{"compound": "Hf9Pb6Bi2", "space_group": "C2/m", "method": "ML-r2SCAN", "bulk elastic modulus [GPa]": 76}